{"formula": "Ca2GaPN4", "sg": "#11", "case": "(10-1) slab", "xc": "ML-r²SCAN", "ionization energy [eV]": 3.13}
{"formula": "PbPTe3", "sg": "#148", "case": "(0001) slab", "xc": "ML-r²SCAN+rVV10", "ionization energy [eV]": 5.32}
{"formula": "(HCl)(Cl2)", "sg": "#14", "case": "(001) slab", "xc": "ML-r²SCAN+rVV10", "ionization energy [eV]": 7.36}
{"formula": "Sr21Ca3Sn8S32", "sg": "#156", "case": "(11-22) slab", "xc": "ML-r²SCAN+U", "ionization energy [eV]": 4.14}
{"formula": "Co10O11", "sg": "#5", "case": "(001) slab", "xc": "ML-r²SCAN+U+rVV10", "ionization energy [eV]": 5.28}
{"formula": "HgCdBeTe3", "sg": "#20", "case": "(310) slab", "xc": "ML-r²SCAN+rVV10", "ionization energy [eV]": 5.43}
{"formula": "AgHgVO4", "sg": "#14", "case": "(101) slab", "xc": "ML-r²SCAN", "ionization energy [eV]": 6.43}
{"formula": "Th2CdN2Se2", "sg": "#137", "case": "(104) slab", "xc": "ML-r²SCAN", "ionization energy [eV]": 4.60}